Values estimated by a neural network for real and hypothetical materials (not calculations)

When P6/mmm LaCu2(10-11) on Pmn21 Cu2MgSiSe4(110) is calculated with ML-r2SCAN+rVV10 with HSE06 band edges (remark: this method failed a lab check), the n-type Schottky barrier height is 0.65 eV. When amorphous Hf46Ca37Ti17 oxide is calculated with ML-r2SCAN+rVV10 (remark: a learned potential made the glass), the density (d) is 6.23 g/cm^3. When arsenic triselenide (010) with a rubidium auride (110) overlayer is calculated with ML-r2SCAN+rVV10 (remark: this method failed a lab check), the interface separation energy is 0.51 J/m2. When the Y2SbO2 (001) surface (I4/mmm) is calculated with ML-r2SCAN+rVV10, the electron work function is 5.34 eV. When F at the S position in Ag2Al2SeS3 (C2) (at the defect's most favorable μ limit) is calculated with ML-r2SCAN with HSE06 band edges (remark: further charges may be stable), the formation energy (EF = Eg/2) is 1.55 eV. When La at the Y position in Ca6Y2Ga4O15 (C2) is calculated with ML-r2SCAN with HSE06 band edges (remark: further charges may be stable), the (0/-) charge transition level above the VBM is 5.36 eV. When Te5TcIn4 (P4/mmm) is calculated with ML-r²SCAN, the elastic shear modulus is 24.1 GPa. When amorphous Na52B26N22 at 2.664 g/cm³ is calculated with ML-r2SCAN+rVV10 (remark: a learned potential made the glass), the formation energy relative to the pure elements is -0.38 eV atom⁻¹. We ran ML-r2SCAN with HSE06 band edges on an O vacancy in BiGaSeO6 (P312) (at the defect's most favorable μ limit) (remark: further charges may be stable) and found that its formation energy (EF = Eg/2) is 1.43 eV. We ran ML-r²SCAN on La2MgSn9 (P4/mmm) and found that its elastic shear modulus is 17.4 GPa. When neodymium monosulfide (100)/lead selenide (100) is calculated with ML-r2SCAN+rVV10 with HSE06 band edges (remark: this method failed a lab check; 4f levels left out), the n-type Schottky barrier height is -0.74 eV. When a neutral P vacancy in Pd2PTe3 (P-3m1) (at the P-rich extreme) is calculated with ML-r²SCAN, the energy of formation is 0.43 eV. We ran ML-r²SCAN on Cs6CaV2O8Te (P-3m1) (at T = 300 K) and found that its lattice thermal conductivity κ_pure of isotopically pure material is 0.61 W/(m·K). We ran ML-r²SCAN on AlGaN2(10-10) covered by Hf5Ge3 and found that its interface energy is 0.62 J/m2. We ran ML-r²SCAN on the (010) surface of KSc12Si14 (Cmmm) and found that its E_ads(F) from r2SCAN is -1.72 eV. When ZnAl2GeN4 (I-42m) (temperature: 300) is calculated with ML-r²SCAN, the directionally averaged lattice thermal conductivity κl at 300 K for a monoisotopic composition (Peierls–Boltzmann equation, r2SCAN) is 88 W/(m·K). When a CoSr/amorphous silica stack is calculated with ML-r²SCAN (remark: a learned potential made the glass), the W_sep (unrelaxed) is 2.23 J/m2. When the beta-Ag8SnSe6 (110) surface (from the bulk band edges) is calculated with ML-HSE06, the IP is 5.88 eV. We ran ML-r²SCAN on LaHf6Ga8NiRh2 (Pm) and found that its bulk elastic modulus is 127 GPa. We ran an ML model of a dielectric-dependent hybrid+SOC on the lead metastannate/lead zirconate interface on a (001) PbZr0.75Sn0.25O3 substrate (remark: this method failed a lab check) and found that its conduction band offset ΔEc (positive if lower in PbSnO3) is 0.83 eV. We ran ML-r²SCAN on LiInAs2O7 (P-1) and found that its estimated band gap Eg is 3.50 eV. When the silicon carbide (100) [F-43m]/RbHoO2(0001) interface, lattice match 2 is calculated with ML-r2SCAN+rVV10 with HSE06 band edges (remark: 4f levels left out), the valence band offset ΔEv (positive if lower in RbHoO2) is -0.87 eV. We ran ML-HSE06 on KHgTlTe (F-43m) and found that its estimated band gap Eg is 1.45 eV. We ran ML-r²SCAN on Zr2Ir5SiB2 (P4/mbm) and found that its plasma frequency ωp is 3.90 eV.